Estimates for ideal, clean interfaces

[estimated r2SCAN+rVV10] AlPO4(10−12) (berlinite type)–Rh(001) interface (remark: this method failed a lab check: a work of adhesion's change between two substrates): work of separation = 0.98 J/m²
[estimated r2SCAN+rVV10] Pbcm PbO(100) on I4/mmm KAgO(101): work of separation = 0.41 J/m²
[estimated r2SCAN+rVV10] film of LaRh(010) on Sr3V2O8(0001) (remark: this method failed a lab check: work of separation): work of separation = 0.99 J/m²
[estimated r2SCAN+rVV10] film of PdGa(100) on Ti5Te4(100): work of separation = 0.89 J/m²
[estimated r2SCAN+rVV10] I41/amd TiO2(101) on Pnnm CaCl2(010): work of separation = 0.4 J/m²
[estimated r2SCAN+rVV10] film of CoSi(100) on YN(100) (remark: this method failed a lab check: work of separation): work of separation = 1.58 J/m²
[estimated r2SCAN+rVV10] film of SrZnO2(100) on RbTmO2(0001): work of separation = 1.03 J/m²
[estimated r2SCAN+rVV10] I4/mcm Pt3Ge(211) on P63/mmc Nb2GaC(0001): work of separation = 5.11 J/m²
[estimated r2SCAN+rVV10] film of cubic GeTe(111) on LaOF(101): work of separation = 0.54 J/m²
[estimated r2SCAN+rVV10] P4/mmm MnPt(110) on P-3m1 AgScSe2(10-14) (remark: this method failed a lab check: work of separation): work of separation = 1.64 J/m²
[estimated r2SCAN+rVV10] film of FeAl3Si2(001) on Au(110): work of separation = 3.33 J/m²
[estimated r2SCAN+rVV10] film of Ti3InN(100) on hexagonal NbN(10-10): work of separation = 4.52 J/m²
[estimated r2SCAN+rVV10] film of VB(010) on VTc(111): work of separation = 5.14 J/m²
[estimated r2SCAN+rVV10] film of CrSb(10-10) on LaCu2(10-11): work of separation = 1.88 J/m²
[estimated r2SCAN+rVV10] film of Cr5B3(112) on LiCoO2(0001) (remark: this method failed a lab check: work of separation): work of separation = 1.15 J/m²
[estimated r2SCAN+rVV10] film of ferroelectric orthorhombic ZrO2(110) on La3TaO7(100): work of separation = 1.55 J/m²
[estimated r2SCAN+rVV10] MoSi-terminated Mo3Si(001) (A15 type)–TiN(001) interface (remark: this method has passed no lab check, and failed one on pairs that react): work of separation = 2.25 J/m²
[estimated r2SCAN+rVV10] film of LiBr(100) on La2O2S(01-11): work of separation = 0.64 J/m²
[estimated r2SCAN+rVV10] film of Cr5B3(001) on CaTiO3(010) (remark: this method failed a lab check: work of separation): work of separation = 3.9 J/m²
[estimated r2SCAN+rVV10] film of WSi2(001) on KTbS2(10-11) (remark: this method failed a lab check: work of separation): work of separation = 0.83 J/m²
[estimated r2SCAN+rVV10] film of TmAu(100) on NaHoS2(10-14) (remark: this method failed a lab check: work of separation): work of separation = 1.63 J/m²
[estimated r2SCAN+rVV10] Pm-3m SrTl(100) on P4/nmm SrHBr(001) (remark: this method failed a lab check: work of separation): work of separation = 0.41 J/m²
[estimated r2SCAN+rVV10] P63/mmc WB2(10-12) on Pmc21 AlGaN2(010) [wurtzite (10-10)] (remark: this method failed a lab check: work of separation): work of separation = 2.41 J/m²
[estimated r2SCAN+rVV10] P-43m Cu3NbSe4(100) on P4/nmm ThOS(001): work of separation = 0.84 J/m²
[estimated r2SCAN+rVV10] film of TiO(201) on WSi2(110): work of separation = 2.8 J/m²
[estimated r2SCAN+rVV10] P42/mnm Ti2N(110) on P4/mmm NbIr(110): work of separation = 4.66 J/m²
[estimated r2SCAN+rVV10] film of ScB2(11-20) on Rb2PtS2(001) (remark: this method failed a lab check: work of separation): work of separation = 0.49 J/m²
[estimated r2SCAN+rVV10] Pnma IrGe(001) on I-42m Cu2ZnGeS4(110) (remark: this method failed a lab check: work of separation): work of separation = 1.41 J/m²
[estimated r2SCAN+rVV10] Pm-3m SrMg(100) on Fm-3m Cu(111): work of separation = 2.13 J/m²
[estimated r2SCAN+rVV10] R-3m Sb(0001) on C2/c LuNbO4(22-1) (remark: this method failed a lab check: work of separation): work of separation = 0.42 J/m²
[estimated r2SCAN+rVV10] film of Cu6Sn5(100) on Sc4C3(110) (remark: this method failed a lab check: work of separation): work of separation = 2.4 J/m²
[estimated r2SCAN+rVV10] film of TbMg(110) on ScGe(001): work of separation = 1.89 J/m²